Estimated by a model fitted to DFT

## Pnma ZrGe(001)/Pm3̄n Mo₃Si(111) junction
ML-estimated r2SCAN+rVV10 results
work of separation: 3.5 J m-2

## Fm3̄m ZrB₁₂(100)/P4₂/nmc ZrO₂(100) junction
ML-estimated r2SCAN+rVV10 results
remark: this method failed a lab check: work of separation
work of separation: 1.9 J m-2